Estimates from a network trained on simulations (not first-principles results):

Within ML-DFT (r2SCAN), Co6Al19 [C2/m] is found to have a plasma frequency ωp of 2.58 eV. double perovskite La2ZnPtO6 was studied in ML-DFT (r2SCAN), where its compression modulus equals 168 GPa. Within ML-r2SCAN+rVV10, amorphous aluminum hafnium yttrium oxide (Hf/(Al+Hf+Y) = 0.36, Y/(Al+Hf+Y) = 0.11) (remark: a learned potential made the glass) is found to have a formation energy per atom of -3.49 eV per atom. Within ML-hybrid DFT (HSE06), the (201) surface of Sr2Sc2O5 [Pbam] (from the bulk band edges) is found to have an E_vac − E_VBM of 5.22 eV. SmFe2O5 [Fdd2] was studied in ML-r2SCAN+U (remark: without LO-TO splitting), where its highest-frequency Γ mode without LO–TO splitting equals 681 cm⁻¹. Within ML-DFT (r2SCAN), a (001)-oriented In2SiO5 surface [C2/c] is found to have an E_vac − E_VBM of 7.07 eV. the interface of InP with AlAs0.375P0.625 on a (001) GaAs substrate was studied in ML-HSE06 + spin-orbit coupling (remark: this method failed a lab check), where its hole barrier from InP into AlAs0.375P0.625 equals 0.44 eV. K (110)/Ta3N5 (110) was studied in ML-r2SCAN+rVV10 (remark: this method failed a lab check), where its interfacial work of separation equals 0.80 J m⁻². Iodine incorporated on the oxygen sublattice (I(O)) in Ag2MgO4 [I4_1/a] was studied in ML-hybrid DFT (HSE06) (remark: further charges may be stable), where its (+1/0) defect level above the top of the valence band equals 1.98 eV. Within ML-r2SCAN+rVV10 with HSE06 band edges, TiN (001)/CaMoO4 (112) is found to have a Schottky barrier Φn of 0.34 eV. Sn(100) on BaWO4(001) (scheelite structure) was studied in ML-r2SCAN+rVV10 with HSE06 band edges, where its Schottky barrier Φn equals 2.15 eV. TbH3 [Fm-3m] was studied in ML-r2SCAN, from the Fermi surface, where its ⟨ħω_p⟩ equals 1.63 eV.